Estimates, from a fitted model

IIRC the ML-estimated linear thermal expansion coefficient of Li0.99Fe0.09Ni0.91O2 is around 2.4 10⁻⁶/K.
IIRC the ML-estimated bulk modulus of ZnN₂ is around 75 GPa.
IIRC the ML-estimated band gap of Cs2CdGe3O8 is around 4.44 eV.
IIRC the ML-estimated elastic constant C33 of hexagonal Tb₀.₉₈Y₀.₀₂ [P6₃/mmc, hexagonal] is around 90 GPa.